AgO4Sr2Y (P2/m) by ML-r2SCAN meta-GGA => hole effective mass mp* 1.8 m₀
(001) Al5Au2Ti surface (P4/nmm) by ML-RPBE => DFT-RPBE OH adsorption energy -0.5 eV
melt-quenched amorphous 34.6Y2O3-22.8Sc2O3-42.5GeO2 (mol%) by ML-r2SCAN meta-GGA (remark: a learned potential made the glass) => formation energy per atom -3.2 eV/atom
Si1−xGex (x = 0.25)/Si1−xGex (x = 0.03125) heterojunction grown on Ge(001) by ML-HSE06 + SOC (remark: this method failed a lab check) => CBO (Si0.96875Ge0.03125 relative to Si0.75Ge0.25) -0.2 eV
B2S2Sc (P4/mbm) by ML-r2SCAN, quasi-harmonic to first order => average linear CTE at 300 K (r2SCAN) 9 ×10⁻⁶ K⁻¹
(001) FeNi surface (P4/mmm) by ML-r2SCAN meta-GGA => electron work function 4.5 eV
Ca(001) bonded to Ni2B(101) (CuAl2 structure) by ML-r2SCAN+rVV10 (remark: this method failed a lab check) => work of separation 2.6 J/m²
I41/amd Sn(101)/P63/mmc BN(0001) by ML-r2SCAN+rVV10 (remark: this method failed a lab check) => work of separation 0.3 J/m²
largely disordered Al3Ir on amorphous ZrO2 by ML-r2SCAN meta-GGA (remark: a learned potential made the glass; this method failed a lab check) => effective work function (EWF) 3.6 eV
R-3m KDyS2(0001)/F-43m GaAs(111)A heterojunction, lattice match 2 by ML-r2SCAN+rVV10 with HSE06 band edges (remark: 4f levels left out) => VBO (KDyS2 relative to GaAs) 0.8 eV
CaF2 (Fm-3m), interstitial Ba, in the growth that favours it most by ML-r2SCAN with HSE06 band edges (remark: further charges may be stable) => E_form (EF at midgap) 0.8 eV
Sr2Cu2NpS5 (C2/m) by ML-r2SCAN meta-GGA => CBM effective mass 7 m₀